| crystal | functional | remark | result |
|---|---|---|---|
| amorphous SiO2/HfO2 with an oxide layer of 50% Ca and 50% Mo | ML-DFT-r2SCAN | a learned potential made the glass; this method failed a lab check; the HfO2 is largely crystalline | threshold voltage shift -0.518 V |
| crystalline Rh3Nb on amorphous ZrO2 with 4.5 O/nm² between them | ML-DFT-r2SCAN | a learned potential made the glass | unrelaxed interfacial separation energy per unit area 3.60 J/m^2 |
| glassy Ge0.13Si0.14Sb0.15Te0.39S0.19 | ML-DFT-HSE06 | a learned potential made the glass | estimated bandgap without tail states 1.72 eV |
| interface between VZn3 and indium phosphide (110) | ML-DFT-r2SCAN | - | interface energy 0.84 J/m^2 |